Estimates from a network trained on simulations for materials that may not exist (not first-principles results)

ML-DFT (r2SCAN) run on Y4MnCo7O8F4 in R3m, no. 160 finished: shear modulus = 41.3 GPa